Q: What does ML-r²SCAN with HSE06's shift give for amorphous Ge13As23Se36Mg28 (remark: a learned potential made the glass; this method failed a lab check)?
A: The predicted optical band gap (Tauc) is 1.8 eV.

Task: estimate the ML-r²SCAN with HSE06's shift result for amorphous P31Se59Te10 (remark: a learned potential made the glass; this method failed a lab check).
Answer: predicted optical band gap (Tauc) 1.4 eV

Task: estimate the ML-HSE06+SOC result for the In0.125Al0.1875Ga0.6875As/MgSe0.9375Te0.0625 heterojunction grown on GaAs(110) (remark: this method failed a lab check).
Answer: conduction-band edge of the second layer above that of the first layer 0.2 eV

Task: estimate the ML-DFT (r2SCAN) result for wurtz-kesterite Cu2ZnGeS4 (102).
Answer: VBM depth below vacuum 5.3 eV

Q: What does ML-r²SCAN+U give for VCo3MoF14 (P-6c2)?
A: The bulk modulus B0 is 65 GPa.

Q: What does ML-DFT (r2SCAN) give for Ba6ThO8 (Fm-3m)?
A: The formation energy is -3.0 eV atom⁻¹.

Q: What does ML-DFT (PBEsol) give for TiV2Al3 (Cmmm)?
A: The bulk modulus B0 is 138 GPa.

Task: estimate the ML-r²SCAN+rVV10 result for ZnGa2O4(001) covered by Cd(0001) (remark: this method failed a lab check).
Answer: interface separation energy 0.8 J/m^2

Task: estimate the ML-DFT (PBEsol) result for Li3Tb6Fe9Co4Ni (P4/mbm).
Answer: formation energy 0.0 eV atom⁻¹

Q: What does ML-DFT (r2SCAN) give for V4Ta3N8 (P4332)?
A: The predicted bandgap energy is 0.0 eV.

Q: What does ML-r²SCAN+U and HSE06 give for MnVCuH2NO7 (P-1)?
A: The static dielectric constant is 8.

Task: estimate the ML-DFT (r2SCAN) result for Li2CaHf2N4 (P63/mmc).
Answer: formation energy -1.5 eV atom⁻¹

Q: What does ML-r²SCAN with hybrid band edges give for the interface between Ho0.9Pr0.1O1.09N0.27 and GaN (remark: a learned potential made the glass; this method failed a lab check; 4f levels left out)?
A: The conduction-band edge of the insulator above that of the semiconductor is 1.0 eV.

Q: What does ML-DFT (r2SCAN) give for Rb2Cu2TeS (Pmmn)?
A: The predicted bandgap energy is 1.7 eV.

Q: What does ML-r²SCAN+rVV10 give for a film of cubic SrN2O6(111) on trigonal Pd3P2S8(0001) (remark: this method failed a lab check)?
A: The work of separation per unit area is 0.1 J/m^2.

Q: What does ML-r²SCAN+rVV10 give for KHf3Te6 (P-3m1)?
A: The predicted bandgap energy is 0.0 eV.